A fitted model's guesses for possibly hypothetical materials:

two-layer V2NiSe4
functional: ML-r²SCAN+rVV10
remark: this method failed a lab check
work of separation: 0.375 J/m²